Estimates for ideal, clean interfaces

surrogate r2SCAN+rVV10 gives bcc Li(110)/cubic RbI(110) (remark: this method failed a lab check: work of separation) a work of separation of 0.3 J/m². surrogate r2SCAN+rVV10 gives Os(0001) on Li2O(111) (antifluorite structure) (remark: this method failed a lab check: a work of adhesion's change between two substrates) a work of separation of 0.8 J/m². surrogate r2SCAN+rVV10 gives cubic BaSnO3(100)/hexagonal LaSeF(10-10) a work of separation of 0.9 J/m². surrogate r2SCAN+rVV10 gives Pm-3m HfIr3(100) on P-3m1 SnSe2(0001) (remark: this method failed a lab check: work of separation) a work of separation of 3.2 J/m². surrogate r2SCAN+rVV10 gives InSe(0001) (P6_3/mmc)/trigonal CaMg2Bi2(0001) a work of separation of 0.3 J/m². surrogate r2SCAN+rVV10 predicts that AgMg(110) on HfC(001) (rock salt structure) (remark: this method has passed no lab check, and failed one on pairs that react) has a work of separation of 1.7 J/m². surrogate r2SCAN+rVV10 gives cubic CdTe(100)/cubic ErAuSn(110) a work of separation of 1.2 J/m². surrogate r2SCAN+rVV10 gives fcc Au(100)/hexagonal Al5C3N(0001) (remark: this method failed a lab check: work of separation) a work of separation of 1.6 J/m².